Estimated by a model fitted to DFT

According to surrogate HSE, a complex of a C-for-O substitution and an Y-for-Ga substitution in beta-Ga2O3 has a complex binding energy for (C_O-Y_Ga)[1+] from C_O[1+] + Y_Ga[0] (energy released on pairing) of 0.14 eV.